Machine-learning estimates, not calculations

Calculations on the Zn_Si-Be_i complex in diamond cubic Si (Fd-3m) with estimated HSE06 yield a neutral complex dissociation energy of 2.4 eV.
With surrogate HSE06, we obtain for the nearest-neighbour configuration of In at a site normally held by C and the Sn-on-C substitution in C (Fd-3m) a Fermi-level-dependent binding energy at mid-gap of -0.95 eV.
Calculations on the Cu_i-K_i complex in HfO2 (Pca21) with surrogate HSE06 yield a binding energy of the pair in charge state -4 of 0.45 eV.
With ML-HSE06, we obtain for the B_In substitutional defect immediately neighbouring Sb at a site normally held by In in zinc-blende InP a binding energy at E_F = the conduction band's bottom of 0.08 eV.
Calculations on a complex of In substituting for Ga and Ta at a site normally held by Ga at nearest-neighbour separation in monoclinic Ga2O3 with estimated HSE06 (remark: shallow levels aren't counted) yield a transition level above valence band (+1/0) of 3.82 eV.
Calculations on a complex of C replacing an As atom and Ge substituting for Al in zinc-blende AlAs (F-43m) with ML-HSE06 yield a complex binding energy, C_As(-1) + Ge_Al(+1) → C_As–Ge_Al(0) of 0.48 eV.
Calculations on a complex of an extra, interstitial Ni atom and a Ni_i interstitial in wurtzite GaN with surrogate HSE06 yield a binding energy of the complex formed via Ni_i(+1) + Ni_i(+1) → Ni_i–Ni_i(+2) of -0.2 eV.
Calculations on mobile interstitial Ge, q = +2 in tetragonal ZrO2 with ML-r2SCAN yield an energy barrier for diffusion (excluding formation) of 1.74 eV.
With estimated r2SCAN, we obtain for interstitial Ni atoms, q = +2 in ZnSe (F-43m) (zinc-blende) a migration barrier of 0.51 eV.
With ML-predicted HSE06, we obtain for substitutional Ba on the Ga site in the first coordination shell of a single Li interstitial in zinc-blende GaAs (remark: shallow levels aren't counted) a transition level above valence band (+1/0) of 0.1 eV.
With estimated HSE06, we obtain for a single N interstitial and substitutional Al on the Ga site on neighbouring sites in InGaZnO4 (P2/m) (an ordered alloy) a complex binding energy, Al_Ga(0) + N_i(+2) → Al_Ga–N_i(+2) of 0.17 eV.
Calculations on F on O's site next to Te on O's site in tetragonal SnO with surrogate HSE06 yield an energy released by the reaction F_O(+1) + Te_O(0) → F_O–Te_O(+1) of 0.2 eV.